Estimates, from a fitted model

For each compound: ML-estimated T_m [K]; ML-estimated enthalpy of formation from the elements [eV per atom]; ML-estimated modulus of elasticity [GPa]; ML-estimated mean atomic volume [Å³]; ML-estimated thermal conductivity [W/(m K)]
Ag$_2$CaSnS$_4$ | 1100 -0.83 34 23.1 0.65
AlCo$_2$ | 1600 -0.32 190 11.69 29
La3CoPd10 | 1500 -0.66 130 17.57 22
Co$_{7.3}$Pb$_{0.2}$Sb$_4$Cl$_6$ | 910 -0.55 63 19.69 1.9
TmAgS2 | 1500 -1.52 66 21.9 1.1
cesium magnesium bromide | 810 -2.00 18 33.1 0.57
Cd$_3$Se$_2$Br$_2$ | 1000 -0.84 31 28.3 0.9
SnSbI | 680 -0.27 34 34.5 1.9
Cs$_2$EuSe$_5$Si | 1100 -1.37 27 32.6 0.70
PdSi$_2$ | 1200 -0.33 130 15.36 29
lead tetrabromide | 390 -0.56 13 36.1 0.55
ZrCo$_2$As | 1800 -0.68 200 13.86 11
LiCu | 750 -0.05 44 13.30 120
Fe$_2$I$_3$ | 790 -0.36 25 30.8 1.2
Pr$_{26}$Ru$_8$Au$_9$ (P4/mbm, tetragonal) | 1100 -0.48 55 26.6 2.8
NaCTeN | 580 -0.12 17 23.8 2.0
SiI$_2$O$_9$ | 630 -0.79 69 14.25 5.0
Rb$_3$CoCl$_5$ | 790 -1.88 20 30.1 1.0
K$_3$Er$_2$Br$_9$ | 930 -2.12 20 33.8 0.69
Tm$_3$S$_4$ | 2000 -2.32 100 22.0 6.0
Tb26Ru8La9 | 1200 -0.26 55 28.8 0.79
NaH$_3$F$_4$ | 330 -2.04 21 10.98 2.7
MnEu | 1100 -0.04 45 27.5 2.8
Mo$_2$SO$_5$F$_6$ | 480 -2.06 26 14.72 1.4